Rough figures, taken from calculations and perturbed at random

| Formula | Space group | System | Method | Neutral-state association energy [eV] |
|---|---|---|---|---|
| monoclinic HfO2 | P21/c | Sn at a site normally held by Hf in the first coordination shell of Nb occupying one Hf site | approximate HSE06 | 0.34 |